Neural-network predictions (not simulated directly).

[ML-r2SCAN+rVV10 with HSE06 band edges] SrLuAgTe₃ in P2₁/m, lutetium-on-tellurium antisite defect, at the defect's most favorable μ limit (remark: further charges may be stable): formation energy with Fermi level in mid gap = 4.13 eV
[ML-r2SCAN0] strontium orthostannate (Sr₂SnO₄) in I4/mmm: static dielectric constant = 21.5
[ML-r2SCAN+rVV10] Na5InP6O18 in P1: hole mass = 9.7 m_e
[ML-r2SCAN+rVV10] MgCa3Te4 in P-43m (remark: without LO-TO splitting): highest zone-center phonon frequency = 245 cm⁻¹
[ML-DFT-r2SCAN] amorphous SiO₂–HfO₂ dielectric stack incorporating a layer of V–Pr–O with cation fractions of 75% V and 25% Pr (remark: a learned potential made the glass; this method failed a lab check; the HfO2 is largely crystalline): threshold shift = -0.302 V
[ML-DFT-r2SCAN] Rb2Cd(TeO3)2 in R-3m: static dielectric constant = 9.0
[ML-DFT-r2SCAN] Sc3GaO6 in Ia-3, (111) surface: surface energy = 0.96 J/m²
[ML-DFT-r2SCAN] CuNiAg₅B in P6₃/m: resistivity at 300 K = 8.1 μΩ cm
[ML-r2SCAN+rVV10 with HSE06 band edges] film of orthorhombic V₂B₃ (010) on stannite-type Cu₂CdSnTe₄ (101) (remark: this method failed a lab check): electron barrier = 0.14 eV
[ML-r2SCAN+rVV10] P63/mmc Ti2AlC(0001) on R-3m Ba2NF(10-14) (remark: this method failed a lab check): work of separation = 1.98 J/m²
[ML-DFT-HSE06] BiTeF in P6₃/mmc: predicted band gap = 1.03 eV
[ML-HSE06 + spin-orbit coupling] junction between InGaAs (In content 68.75%) and In₀.₄₃₇₅Al₀.₅₆₂₅As₀.₆₂₅P₀.₃₇₅, (001) orientation, at the in-plane lattice constant of InP (remark: this method failed a lab check): hole barrier from the first layer into the second = 0.41 eV
[ML-DFT-r2SCAN] Ti₃MoN₄ in Pm3̄m: plasma energy in r2SCAN = 7.45 eV
[ML-r2SCAN+rVV10] glassy silver-germanium-tellurium (72 at.% Ag, 9 at.% Ge and 19 at.% Te) (remark: a learned potential made the glass): Young's modulus = 45.6 GPa
[ML-r2SCAN+rVV10] Ba₂InBi₂ in Cmc2₁: bulk modulus = 27.9 GPa
[ML-DFT-r2SCAN] crystalline Ru₃Sr/HfSiO₄ interface (remark: a learned potential made the glass; this method failed a lab check): effective work function = 3.73 eV
[ML-DFT-r2SCAN] Zr₂Fe₃Ge(0001) surface in P6₃/mmc: adsorption energy of CO by r2SCAN = -2.58 eV
[ML-r2SCAN+rVV10 with HSE06 band edges] film of tetragonal ZrSiSe (001) on zinc-blende AgI (110) (remark: this method failed a lab check): electron barrier = 1.17 eV
[ML-DFT-r2SCAN] amorphous iron-cobalt-boron-carbon (36 at.% Fe, 26 at.% Co, 32 at.% B and 6 at.% C) (remark: a learned potential made the glass; the modulus is about 15% above a fully relaxed glass's): Young's modulus = 214 GPa
[ML-r2SCAN+rVV10] Pt₄Ge₃Zn₂Te₃(001) surface in P1̄: surface energy = 0.68 J/m²
[ML-DFT-r2SCAN] Ga₅Bi(001) surface in Cmmm: work function = 4.15 eV
[ML-DFT-r2SCAN] Mo₃Lu/HfSiO₄ interface (remark: a learned potential made the glass; this method failed a lab check): effective work function = 3.82 eV
[ML-r2SCAN+rVV10] FrBiO₂(130) surface in C2/c: surface energy = 0.28 J/m²
[ML-r2SCAN+rVV10 with HSE06 band edges] rhombohedral Sb₂Te₃ (0001)/hexagonal BaB₂O₄ (101̄0) stack, coincidence cell 2: valence offset (film less substrate) = 2.75 eV
[ML-DFT-r2SCAN] Ni₅Zn₂As in Cmmm: formation energy = -0.18 eV per atom
[ML-r2SCAN+rVV10] amorphous Ge53Sb14Te17Se16 (remark: a learned potential made the glass): density = 5.35 g/cm³
[an ML model of the study of adsorption in HSE06+D4 (starting from r2SCAN+rVV10's structures)] sodium bismuth sulfide (NaBiS₂) in C2/c, (131) surface plane: adsorption energy of O by HSE06+D4 = 2.03 eV
[ML-DFT-r2SCAN] glassy tungsten-silicon-tellurium (28 at.% W, 40 at.% Si and 32 at.% Te) (remark: a learned potential made the glass): static dielectric constant = 16.7
[ML-DFT-r2SCAN] LiCd₃FePbO₇ in P1: predicted band gap = 0.66 eV
[ML-r2SCAN+U] La₂₃YFe₇AuO₄₈ in P1: formation energy = -3.25 eV per atom
[ML-r2SCAN+rVV10] trigonal Co₂AlSi₂ (0001) on an orthorhombic perovskite BaTiO₃ (100) substrate (remark: this method failed a lab check): work of separation = 1.62 J/m²
[ML-DFT-r2SCAN] Ca in Cu at 450 K: free energy of segregation to grain boundaries = -1.41 eV